ML-r2SCAN and r2SCAN+rVV10 predicts that C10H4N4S4 (space group P21/c, No. 14) has a static dielectric constant of 4.76. ML-r2SCAN meta-GGA gives CsCd(CO3)F (space group P-6c2) a static dielectric constant of 6.9. ML-PBEsol+U predicts that AmCa3Si2Cl3O19 (space group P21, No. 4) has a static dielectric constant of 8.3. ML-r2SCAN+U, with HSE06's ε∞ predicts that Pb2MnReO6 (space group I4mm) has a static dielectric constant of 44.4. ML-r2SCAN meta-GGA gives ZnMg3S4 (space group I-42m, No. 121) a static dielectric constant of 6.8. ML-HSE06 hybrid DFT gives CaSb2O6 (space group Pnma) a static dielectric constant of 11.5. ML-r2SCAN meta-GGA predicts that Ca2BaF6 (space group I4/mmm, No. 139) has a static dielectric constant of 8.2. ML-r2SCAN+U and HSE06 predicts that double perovskite CrFeLa2O6 (space group P21/c, No. 14) has a static dielectric constant of 26.6. ML-r2SCAN and r2SCAN+rVV10 predicts that Hg2TiMg3Se7 (space group P-1, No. 2) has a static dielectric constant of 20.8. ML-r2SCAN and HSE06 gives Zn2HfF8 (space group C2/m) a static dielectric constant of 8.7. ML-r2SCAN+U, with HSE06's ε∞ predicts that AlInCo2O6 (space group C2/m, No. 12) has a static dielectric constant of 9.5. ML-r2SCAN and r2SCAN+rVV10 predicts that ZnMg3B8Se16 (space group C2221, No. 20) has a static dielectric constant of 8.4. ML-r2SCAN meta-GGA predicts that HfLuO3Br (space group C222, No. 21) has a static dielectric constant of 12.7. ML-r2SCAN meta-GGA predicts that TbLa3Se6 (space group P2/m, No. 10) has a static dielectric constant of 16.9. ML-r2SCAN meta-GGA gives HfNaP2S6 (space group Fdd2, No. 43) a static dielectric constant of 8.1. ML-r2SCAN and r2SCAN+rVV10 predicts that SiAs2Se5 (space group C2) has a static dielectric constant of 9.3.